Estimated by a model fitted to DFT

| crystal | space group | system | theory | result |
|---|---|---|---|---|
| 4H-SiC | P63mc | Se on Si's site next to interstitial O | ML-predicted hybrid DFT (HSE06) | binding energy E_b for Se_Si•• + Oᵢ× -> (Se_Si-Oᵢ)•• (> 0 is attractive) 0.33 eV |
| θ-Al₂O₃ | - | V_O-Sn_Al | surrogate hybrid DFT (HSE06) | binding energy E_b for Sn_Al′ + V_O× -> (Sn_Al-V_O)′ (> 0 is attractive) 1.67 eV |